Within ML-DFT (r2SCAN), the (10-17) surface of LiVO3 (R-3) is found to have a γ_surf of 0.49 J/m2. Na2Ga7Ge (No. 115) was studied in ML-DFT-PBEsol, where its predicted E_gap equals 0.00 eV. Within ML-r²SCAN with hybrid band edges, the a-Nd0.7Ca0.3O1.35/4H-SiC insulator-semiconductor interface (remark: a learned potential made the glass; this method failed a lab check; 4f levels left out) is found to have an electron injection barrier of -0.42 eV. Within ML-DFT (r2SCAN), SrAg2In3 (No. 12) is found to have a compression modulus of 52 GPa. Within ML-r²SCAN+rVV10 with HSE06 band edges, the MoSi2N4 monolayer/Hf (0001) interface (remark: this method failed a lab check) is found to have an n-type Schottky barrier height of 0.14 eV. Within ML-DFT (r2SCAN), NaGdCr2O8 (No. 119) is found to have a static dielectric constant ε0 of 9.5. Within ML-DFT (r2SCAN), Zr2VMn3 (No. 194) is found to have a predicted E_gap of 0.00 eV. the SbNiSe5 bilayer was studied in ML-r²SCAN+rVV10 (remark: this method failed a lab check), where its separation energy per unit area equals 0.385 J/m2.